MgAu/InP(110) | ML-r²SCAN with HSE06 band edges (remark: this method failed a lab check) | Ec − EF at the interface 0.35 eV